Estimates, from a fitted model

# ML-estimated band gap energy [eV]; ML-estimated formation enthalpy [eV/atom]; ML-estimated atomic volume [Å³]; ML-estimated Young modulus [GPa]
Rb0.1K0.9Be2BO3F2 = 8.5 -3.08 11.94 88
Cu0.13Ni0.87O = 2.8 -1.20 9.21 213
Sb3O2Se = 1.2 -0.86 20.5 60
Cs2AgGdF6 = 5.1 -3.15 19.70 41.7
Ge0.85Sn0.15S2 = 3.2 -0.46 25.0 34.3
Zr2.97V2Cr3Pb0.03O12 = 1.2 -2.91 11.30 195
Tm2P2PdSe10 = 1.5 -0.79 25.7 38.8
NaNb2Tl3Se12 = 1.2 -0.55 27.5 28.8
NaB3P2Se10 = 2.5 -0.32 23.9 26.9
Na3Zn3FeP4 = 1.0 -0.49 18.92 74
KMoHO4 = 4.3 -1.91 15.07 31.2
Ir3C12I2O12 = 3.3 -0.65 19.03 21.9
Ba0.98Cu0.02Nb2O6 = 3.3 -3.05 13.65 147
SrCu(ClO3)4 (space group P1) = 3.1 -0.56 15.03 30.6
Tl9BiTe4.5Se1.5 = 0.25 -0.29 31.6 35.5
Ge0.7W0.3Se1.38O0.62 = 1.7 -0.74 23.9 36.6
Bi4BrCl0.45I2.55O4 = 1.8 -1.09 22.9 53
Rb0.8Li0.2Zn2BI2O3 = 5.3 -1.82 24.4 32.5
LaYNb3BiO12 = 3.5 -2.97 13.31 134
Zn(GeP)2 = 1.4 -0.23 20.4 117
NdSeFeO2 = 1.3 -2.34 15.91 116
Cu0.9Fe0.1O = 1.6 -0.86 10.76 105
Ca3La3MnP3O4 = 1.3 -2.57 19.21 107
K2V4Ge4O19 = 2.7 -2.20 13.95 86